compound  space group  case  theory  remark  result
Rh5CuIn4  P4/mmm  -  ML-r2SCAN meta-GGA  -  bulk modulus K 178 GPa
SiO2(0001) (quartz type)–CuAu(101) interface  -  -  ML-r2SCAN+rVV10 with HSE06 band edges  -  electron barrier height 2.7 eV
Zn0.62B0.23Pb0.15O1.11 glass  -  -  ML-r2SCAN with HSE06's shift  a learned potential made the glass; this method failed a lab check  predicted Tauc band gap 3.1 eV
Mg2Hg3Se5  I-4m2  (101) surface, from the bulk band edges  ML-HSE06 hybrid DFT  -  ionization potential 6.1 eV